Within ML-RPBE, rhombohedral Al3Se4 (10-11) (#148) is found to have an adsorption energy of atomic nitrogen at the GGA-RPBE level of 0.30 eV.
The (210) surface of TbRuGa3 (Pm-3m) was studied in an ML model of the study of adsorption in HSE06+D4 (starting from r²SCAN+rVV10's structures), where its ΔE_ads of S (HSE06-D4) equals -2.50 eV.
Within an ML model of the study of adsorption in HSE06 (starting from r²SCAN+rVV10's structures), orthorhombic Sc2Rh3Ir3 (010) (#47) is found to have a DFT-HSE06 adsorption energy of atomic carbon of 1.09 eV.
Within ML-RPBE, the (100) surface of CaYbI4 (P2/m) is found to have an adsorption energy of atomic nitrogen at the GGA-RPBE level of 1.59 eV.
Within ML-RPBE, tetragonal LaPd5V (112) (#123) is found to have an adsorption energy of atomic oxygen at the GGA-RPBE level of -1.05 eV.
trigonal ScGa3Si9Pt3 (11-21) (#143) was studied in an ML model of the study of adsorption in HSE06 (starting from r²SCAN's structures), where its HSE06 adsorption energy of H2O equals -0.85 eV.
Within an ML model of the study of adsorption in HSE06+D4 (starting from r²SCAN's structures), rhombohedral ordered Mg0.8Zn0.2Se (11-20) (#160) is found to have a ΔE_ads of H (HSE06-D4) of 1.71 eV.
rhombohedral LiHoSe2 (0001) (#166) was studied in an ML model of the study of adsorption in HSE06+D4 (starting from r²SCAN's structures), where its adsorption energy E_ads of CO calculated using HSE06 with the D4 dispersion correction equals -0.38 eV.
Within an ML model of the study of adsorption in HSE06+D4 (starting from r²SCAN's structures), orthorhombic SrPtZn2 (131) (#63) is found to have a ΔE_ads of H (HSE06-D4) of -0.33 eV.
orthorhombic Y2Ir3Si5 (101) (#72) was studied in an ML model of the study of adsorption in HSE06+D4 (starting from r²SCAN's structures), where its adsorption energy E_ads of CO calculated using HSE06 with the D4 dispersion correction equals -1.95 eV.
orthorhombic Sn3GaO (010) (#63) was studied in an ML model of the study of adsorption in HSE06+D4 (starting from r²SCAN's structures), where its adsorption energy E_ads of CO calculated using HSE06 with the D4 dispersion correction equals -0.23 eV.
Within ML-DFT (r2SCAN), the (010) surface of LuCeO2(O2) (Cm) is found to have a C adsorption energy (r2SCAN) of 3.60 eV.
Within ML-RPBE, the (100) surface of La14MgBi (I41/amd) is found to have an adsorption energy of atomic hydrogen at the GGA-RPBE level of -0.76 eV.
Within ML-DFT (r2SCAN), orthorhombic LiTe2 (010) (#58) is found to have a ΔE_OH* (r2SCAN) of 0.42 eV.
Within ML-RPBE, the (130) surface of TiPd6Cu5 (Cmmm) is found to have a ΔE_OH* (RPBE) of -0.79 eV.
tetragonal Ta5Te4 (001) (#87) was studied in ML-RPBE, where its adsorption energy of atomic hydrogen at the GGA-RPBE level equals -0.12 eV.
A (010)-oriented surface of orthorhombic NiTa2O6 (nickel tantalate) (#60) was studied in ML-RPBE, where its adsorption energy of atomic hydrogen at the GGA-RPBE level equals -0.01 eV.
The (331) surface of ZrNiH3 (Cmcm) was studied in ML-DFT (r2SCAN), where its H adsorption energy (r2SCAN) equals -0.38 eV.
rhombohedral ordered Ba0.25Sr0.75MnO3 (0001) (#166) was studied in an ML model of the study of adsorption in HSE06+D4 (starting from r²SCAN's structures), where its adsorption energy E_ads of H2O calculated using HSE06 with the D4 dispersion correction equals -1.05 eV.
Within an ML model of the study of adsorption in HSE06 (starting from r²SCAN's structures), orthorhombic NdBCTe (100) (#64) is found to have a DFT-HSE06 adsorption energy of atomic hydrogen of 0.63 eV.
rhombohedral Pt8Cu3Au5 (01-12) (#166) was studied in an ML model of the study of adsorption in HSE06 (starting from r²SCAN's structures), where its HSE06 adsorption energy of NH3 equals -1.02 eV.
The (100) surface of LaRh4Bi (F-43m) was studied in ML-RPBE, where its adsorption energy of atomic oxygen at the GGA-RPBE level equals -0.09 eV.
Within an ML model of the study of adsorption in HSE06 (starting from r²SCAN's structures), rhombohedral Tm6Ta5C11 (0001) (#166) is found to have a HSE06 adsorption energy of OH of -1.92 eV.
Within an ML model of the study of adsorption in HSE06+D4 (starting from r²SCAN's structures), hexagonal Ag3Au3In (0001) (#176) is found to have a ΔE_ads of H (HSE06-D4) of 0.04 eV.
The (231) surface of Mg2Cu2Si (I4/m) was studied in an ML model of the study of adsorption in HSE06 (starting from r²SCAN's structures), where its DFT-HSE06 adsorption energy of atomic chlorine equals -1.83 eV.
The (100) surface of DyAs (Fm-3m) was studied in ML-RPBE, where its adsorption energy of atomic oxygen at the GGA-RPBE level equals 0.39 eV.
Within ML-DFT (r2SCAN), a (10-11)-oriented surface of hexagonal NbB2 (niobium diboride) (#191) is found to have a H adsorption energy (r2SCAN) of -0.28 eV.
Within an ML model of the study of adsorption in HSE06+D4 (starting from r²SCAN's structures), monoclinic ScZr5C6 (100) (#12) is found to have an adsorption energy E_ads of COOH calculated using HSE06 with the D4 dispersion correction of -1.85 eV.
Within an ML model of the study of adsorption in HSE06+D4 (starting from r²SCAN's structures), the (102) surface of C11H16N3O8P (P-1) is found to have a ΔE_ads of Cl (HSE06-D4) of 0.32 eV.
Within ML-RPBE, the (201) surface of ZnGa2Bi2 (P4/mbm) is found to have an adsorption energy of atomic sulfur at the GGA-RPBE level of -0.42 eV.
Within ML-RPBE, tetragonal Ni5Ir4 (301) (#139) is found to have a ΔE_OH* (RPBE) of 0.19 eV.
triclinic Ti4TaBi (1-10) (#2) was studied in ML-RPBE, where its adsorption energy of atomic hydrogen at the GGA-RPBE level equals -1.00 eV.